A fitted model's guesses:

formula, space group, method, ε2 at 1.5 eV excluding the intraband (Drude) term
Nb4Pt2N, Fd-3m, ML-r2SCAN, 33.9
Sc3SnS2, P-3m1, ML-r2SCAN, 17.1
Sc2TaRh9, P4/mmm, ML-r2SCAN, 45.3
Sc2PN, P6_3/mmc, ML-r2SCAN, 9.0
MgCu5Al2, P4/mmm, ML-r2SCAN, 1.54
TmFeSn, I4/mmm, ML-r2SCAN, 18.7
CsNiGe2Te6, P312, ML-r²SCAN+rVV10, 6.6
Zn5PdIn4, P4/mmm, ML-r2SCAN, 31.0
Hf3Mg2Si3S12, P2/m, ML-r2SCAN, 1.16
LaYTi2Bi4, Amm2, ML-r²SCAN+rVV10, 19.2
CaZn10In, Pmmm, ML-r2SCAN, 38.0
ScNbMg4, R3m, ML-r2SCAN, 23.4
Pt6AgTiGe2, P6/mmm, ML-r2SCAN, 30.2
Y3Sc4Al4, Immm, ML-r2SCAN, 25.0
CaCo2B2C, I4/mmm, ML-r2SCAN, 24.9
Zn2In5Ga2Cu2Au7, I4mm, ML-r2SCAN, 24.0